ML-HSE06 + SOC predicts that the interface of AlP$_{0.25}$Sb$_{0.75}$ with In$_{0.25}$Al$_{0.3125}$Ga$_{0.4375}$As on a (110) Ge substrate (remark: this method failed a lab check) has a conduction-band offset (In$_{0.25}$Al$_{0.3125}$Ga$_{0.4375}$As minus AlP$_{0.25}$Sb$_{0.75}$) of 0.3 eV.
ML-HSE06 + SOC gives the interface of Si$_{0.90625}$Ge$_{0.09375}$ with Si$_{0.375}$Ge$_{0.625}$ on a (001) Si substrate (remark: this method failed a lab check) a conduction-band offset (Si$_{0.375}$Ge$_{0.625}$ minus Si$_{0.90625}$Ge$_{0.09375}$) of 0.2 eV.
ML-HSE06 + SOC gives the interface of In$_{0.25}$Ga$_{0.75}$As$_{0.6875}$Sb$_{0.3125}$ with GaAs$_{0.125}$Sb$_{0.875}$ on a (110) GaAs substrate (remark: this method failed a lab check) a conduction-band offset (GaAs$_{0.125}$Sb$_{0.875}$ minus In$_{0.25}$Ga$_{0.75}$As$_{0.6875}$Sb$_{0.3125}$) of 0.1 eV.
ML-HSE06 + SOC gives the interface of Si with Si$_{0.75}$Ge$_{0.25}$ on a (110) Si$_{0.03125}$Ge$_{0.96875}$ substrate (remark: this method failed a lab check) a conduction-band offset (Si$_{0.75}$Ge$_{0.25}$ minus Si) of 0.1 eV.
ML-HSE06 + SOC predicts that the interface of In$_{0.625}$Al$_{0.375}$As$_{0.4375}$P$_{0.5625}$ with In$_{0.625}$Al$_{0.375}$As$_{0.75}$Sb$_{0.25}$ on a (001) In$_{0.875}$Al$_{0.125}$As substrate (remark: this method failed a lab check) has a conduction-band offset (In$_{0.625}$Al$_{0.375}$As$_{0.75}$Sb$_{0.25}$ minus In$_{0.625}$Al$_{0.375}$As$_{0.4375}$P$_{0.5625}$) of -0.2 eV.
ML-HSE06 + SOC gives In0.125Al0.625Ga0.25N/In0.0625Ga0.9375N on GaN(0001) (remark: this method failed a lab check) a conduction-band offset (In$_{0.0625}$Ga$_{0.9375}$N minus In$_{0.125}$Al$_{0.625}$Ga$_{0.25}$N) of -0.5 eV.
ML-HSE06 + SOC predicts that the interface of Si$_{0.15625}$Ge$_{0.84375}$ with Si$_{0.5}$Ge$_{0.5}$ on a (001) Si$_{0.4375}$Ge$_{0.5625}$ substrate (remark: this method failed a lab check) has a conduction-band offset (Si$_{0.5}$Ge$_{0.5}$ minus Si$_{0.15625}$Ge$_{0.84375}$) of -0.2 eV.
ML-HSE06 + SOC gives the interface of In$_{0.0625}$Al$_{0.9375}$N with Al$_{0.5}$Ga$_{0.5}$N on a (10$\bar{1}$0) Al$_{0.375}$Ga$_{0.625}$N substrate (remark: this method failed a lab check) a conduction-band offset (Al$_{0.5}$Ga$_{0.5}$N minus In$_{0.0625}$Al$_{0.9375}$N) of -0.3 eV.